Machine-learning estimates, not calculations

cubic Y$_2$O$_3$ (space group Ia-3), chlorine-scandium pair (Cl$_{O}$–Sc$_{Y}$)
functional: ML-predicted HSE06
remark: shallow levels aren't counted
transition level above valence band (0/-1): 5.31 eV